Learned estimates of DFT results for materials that may not exist (not calculations)

1. Ba<sub>2</sub>BiMgSb (space group Cmc2<sub>1</sub>), Si<sub>Bi</sub>, defect formation energy minimized over growth conditions: ML-r²SCAN+rVV10 with HSE06 band edges (remark: further charges may be stable) formation energy with Fermi level in mid gap 0.89 eV